DyCu4Al (#156) by ML-r²SCAN => spectral reflectance R(λ) at 550 nm 62.1 %
Hf10Ge3Bi3 (#189) by ML-r²SCAN => spectral reflectance R(λ) at 550 nm 50.4 %
VGa2Ni (#223) by ML-r²SCAN => spectral reflectance R(λ) at 550 nm 50.9 %
YMgPd4Sn2 (#166) by ML-r²SCAN => spectral reflectance R(λ) at 550 nm 46.9 %
Y2O3Bi (R-3m) by ML-r²SCAN => spectral reflectance R(λ) at 550 nm 29.7 %
Sc5TaIn2N5 (#166) by ML-r2SCAN+rVV10 => spectral reflectance R(λ) at 550 nm 49.8 %
BaLaIr2Si6 (#146) by ML-r²SCAN => spectral reflectance R(λ) at 550 nm 47.4 %
Y3N2Ge3 (#63) by ML-r²SCAN => spectral reflectance R(λ) at 550 nm 38.9 %
SrMn3Al5 (Cmcm) by ML-r²SCAN => spectral reflectance R(λ) at 550 nm 51.8 %
MgHf2Pd2 (P4/mbm) by ML-r²SCAN => spectral reflectance R(λ) at 550 nm 52.2 %
Ba2AgPd5 (#63) by ML-r²SCAN => spectral reflectance R(λ) at 550 nm 47.4 %
Ti3TaN4 (#166) by ML-r²SCAN => spectral reflectance R(λ) at 550 nm 87.4 %
YMg2Cd6Sn3 (Pm) by ML-r²SCAN => spectral reflectance R(λ) at 550 nm 70.3 %
Sr3Ir9Sn2 (#71) by ML-r²SCAN => spectral reflectance R(λ) at 550 nm 59.1 %
Mn2SnPt (#139) by ML-r²SCAN => spectral reflectance R(λ) at 550 nm 55.1 %
CsInO (#64) by ML-r²SCAN => spectral reflectance R(λ) at 550 nm 28.0 %
Ce2Cu2Cd (#12) by ML-r²SCAN => spectral reflectance R(λ) at 550 nm 55.4 %
Ga3C (#191) by ML-r²SCAN => spectral reflectance R(λ) at 550 nm 67.0 %
Rh2PtGa (#8) by ML-r²SCAN => spectral reflectance R(λ) at 550 nm 65.4 %
Sr5AlCu4AgC6O (#25) by ML-r²SCAN => spectral reflectance R(λ) at 550 nm 34.1 %
ThCoGa4 (#63) by ML-r²SCAN => spectral reflectance R(λ) at 550 nm 58.8 %
Mg8Sc12In5Ga6Cu9 (#25) by ML-r²SCAN => spectral reflectance R(λ) at 550 nm 55.2 %
LaHf12ScU6P21 (#67) by ML-r²SCAN => spectral reflectance R(λ) at 550 nm 42.8 %
La2Zr2Rh4B (#66) by ML-r²SCAN => spectral reflectance R(λ) at 550 nm 50.7 %